Surrogate-model predictions

crystal, theory, work of separation (WoS) [J m⁻²]
CuAlS2(101)/Be2C(111), surrogate r2SCAN+rVV10, 0.7